Na3LuF6 [Cmme, No. 67], at 300 K
functional: ML-r²SCAN
heat-capacity-weighted anharmonic phonon linewidth as a percentage of frequency: 6.4

Cu6NiPt5 [P1]
functional: ML-r²SCAN
reflectance at 550 nm: 64 %

AgInSeS [C2/m, No. 12]
functional: ML-r2SCAN+rVV10
phonon free energy at 298 K: -46 meV per atom

Cs2Cr3ReH18 [P-62m, No. 189]
functional: ML-r2SCAN shifted to the HSE06 gap
birefringence in the long-wavelength limit: 0.03

Mg4MnAgPt3Rh3 [P1, No. 1]
functional: ML-r²SCAN
light transmittance τv of a 10 nm layer: 24 %

La6CoCl10 [P21, No. 4]
functional: ML-r2SCAN + SOC
energy separation of the spin-split conduction bands: 1 meV

In2PbO6 [P42/mnm, No. 136]
functional: ML-r²SCAN
hole density-of-states effective mass: 5 m_0

ZnNi4O5 [C2/m, No. 12], at 300 K
functional: ML-r2SCAN+U
phonon frequency below which 50% of the heat is carried: 73 cm-1

Mn2P2S6 [R-3]
functional: ML-r2SCAN+rVV10
12 component of the elastic stiffness tensor in Voigt notation: 36 GPa

Ba2Mg2Sb3 [C2/m]
functional: ML-r²SCAN
B/G ratio: 1.5

Na3Cr2SbO6 [C2/m, No. 12]
functional: ML-r2SCAN+U and HSE06
n_max − n_min: 0.35

orthorhombic BiInO3(100)/cubic BaF2(111) interface
functional: ML-r2SCAN+rVV10
interface dipole (ID): 0.9 eV

Yb5Cu2 [C2/c]
functional: ML-r²SCAN
volume-normalized absorption cross section of a small nanosphere in water (400–700 nm): 27 μm²/μm³

LaSc2Fe3Ge6Pt2Rh [P4/nmm]
functional: ML-r²SCAN
light transmittance τv of a 10 nm layer: 25 %

TaAl2IrPd7 [Pnnm, No. 58]
functional: ML-r²SCAN
reflectance at 633 nm: 59 %

LaAl3C3 [P63/mmc, No. 194]
functional: ML-r2SCAN+rVV10
reflectance at 550 nm: 32 %